Estimates, from a fitted model

Columns: ML-estimated band gap [electron-volts]; ML-estimated atomic volume Ω [Å³]
Ba0.01Ga0.99Sb0.99Te0.01 is 0.68 28.7
AlZn2AgTe4 is 1.99 28.8
Cd6Ge3P8 is 1.29 22.5
Ba3Sn1.5Bi1.5Se8 is 1.33 30.3
Ca1.2Mn0.8GeO4 is 3.49 13.19
YCrN2 is 1.29 11.33
SrYCuS3 is 2.55 21.6
CrSnS3 is 0.86 20.1
K2Hg5I12 is 2.51 41.2
NdTl0.85Cu0.15Ag2S3 is 1.61 22.7
TlCdSbS3 is 1.96 25.4
Nd4Ti3As4S22 is 1.46 22.5
AsN3O6 is 3.64 14.36
La0.87Bi0.13FeAs0.9P0.1O is 0.24 17.41
In0.9751Al0.0199Se0.995B0.01 (P6_3/mmc) is 1.35 28.6
Li11Ga3Sn8Se26 is 1.87 25.0